Machine-learning estimates for real and hypothetical materials (not calculations)

When Bi2CSe (Pc) is calculated with ML-r2SCAN+rVV10, the states at Fermi level is 0.065 per eV per atom.
We ran ML-r2SCAN meta-GGA on Ba$_2$CoCuSe$_5$ (P2$_1$/m) and found that its sunlight absorbed by an opaque piece is 66.0 %.
When LaAu2MgGe (P4/mmm) is calculated with ML-r2SCAN meta-GGA, the elastic constant (C13) is 63 GPa.
When MnH₄HF₂ (Pmna) is calculated with ML-r2SCAN+rVV10 shifted to the HSE06 gap, the estimated onset above band gap is 0.265 eV.
We ran ML-r2SCAN meta-GGA on Li$_3$PdRh$_3$ (P6$_3$/m) and found that its density is 7.52 g/cm³.
When BeGeO$_3$ (R-3) is calculated with ML-r2SCAN meta-GGA, the electron density of states mass is 0.42 m_e.
When anhydrous borax (Na$_2$B$_4$O$_7$) (P-1) is calculated with ML-r2SCAN shifted to the HSE06 gap, the refractive index at long wavelengths is 1.533.
We ran ML-r2SCAN+U on La$_2$NiSiO$_6$ (P2$_1$/c) and found that its vibrational free energy (200 K) is 55.7 meV/atom.